# Surrogate-model predictions for possibly hypothetical materials (not first-principles results)

pyrochlore Tm2Ru2O7, O diffusion via vacancies, ion charge: -2, path: the easiest
functional: ML-r2SCAN on a learned potential's paths
migration barrier E_m: 0.71 eV

ScIrGa2 (space group P2_1/m)
functional: ML-DFT-r2SCAN
plasma frequency: 4.54 eV

Pm-3m CsCl(110)/Immm LiC(101)
functional: ML-r2SCAN+rVV10
remark: this method failed a lab check
W_sep: 0.32 J m⁻²

Pb2Ti12Si6N21 (10-11) surface (space group P-3)
functional: ML-DFT-r2SCAN
surface energy σ: 1.53 J m⁻²

LaSeSn (space group P4/nmm)
functional: ML-DFT-r2SCAN
estimated E_g: 0.00 eV

CuHg8Cd3S12 (space group P1), (1-10) surface
functional: ML-r2SCAN+rVV10
surface energy σ: 0.44 J m⁻²

Cs2Pd(CO3)2 (space group C2/m), at 300 K
functional: ML-DFT-r2SCAN
isotopically pure κ_ph: 1.30 W/m·K

La5CaCo3 (space group P6_3/mcm)
functional: ML-DFT-r2SCAN
plasma frequency: 2.16 eV

Sr2SbO4 (space group P2_1/c), neutral missing O atom, O-rich
functional: ML-r2SCAN+U
defect formation enthalpy ΔH_f: 3.16 eV

SnB12Cl12 (02-21) surface (space group R3)
functional: ML-DFT-r2SCAN
surface energy σ: 0.06 J m⁻²

Fm-3m AgBr(100)/P4_2/mnm MgTa2O6(100) interface
functional: ML-r2SCAN+rVV10 with HSE06 band edges
E_v(film) - E_v(substrate): 2.62 eV

Ti7SiTe7SO8 (space group P2_1/c)
functional: ML-DFT-HSE06
estimated E_g: 0.29 eV

P6_3/mmc K3Bi(0001)/P-3m1 CaMg2N2(0001) interface
functional: ML-r2SCAN+rVV10 with HSE06 band edges
E_v(film) - E_v(substrate): 0.68 eV

GaAs/Hg0.125Mg0.875S on GaAs0.75P0.25(110)
functional: ML-HSE06 with spin–orbit coupling
remark: this method failed a lab check
E_v(first layer) - E_v(second layer): 2.13 eV

Mg2MnTi3(AsO4)6 (space group R3)
functional: ML-r2SCAN+U
modulus of elasticity in shear: 48.7 GPa

amorphous Si0.67Y0.21B0.12O1.835
functional: ML-r2SCAN+rVV10
remark: a learned potential made the glass
ΔE_form: -3.10 eV/atom

In0.25Ga0.75Sb/In0.125Ga0.875As on In0.25Al0.75As(001)
functional: ML-HSE06 with spin–orbit coupling
remark: this method failed a lab check
E_v(first layer) - E_v(second layer): 1.05 eV

TiCoRhLa (space group F-43m)
functional: ML-DFT-r2SCAN
formation energy per atom: -0.34 eV/atom

amorphous Zn0.47Ca0.29Al0.24O1.12
functional: ML-DFT-r2SCAN
remark: a learned potential made the glass
static dielectric constant: 11.5

Al(111) on top of LiNbO3(11−20)
functional: ML-r2SCAN+rVV10 with HSE06 band edges
Φ_Bn: 0.59 eV

amorphous SiO2/HfO2 with a mixed-oxide dipole layer (50% Tb, 50% Ti)
functional: ML-DFT-r2SCAN
remark: a learned potential made the glass; this method failed a lab check; the HfO2 is largely crystalline
change in threshold voltage: -0.205 V

MgInGaS4 (space group Imma), missing Ga atom, in the growth that favours it most
functional: ML-r2SCAN with HSE06 band edges
remark: further charges may be stable
defect formation enthalpy with the Fermi energy at midgap: 2.43 eV

Ba9Ra3Sc2B6O24 (221) surface (space group P-1)
functional: ML-DFT-r2SCAN
surface energy σ: 0.82 J m⁻²

Lu2YH3O3 (010) surface (space group Imm2)
functional: ML-DFT-r2SCAN
ionization potential (IP): 5.53 eV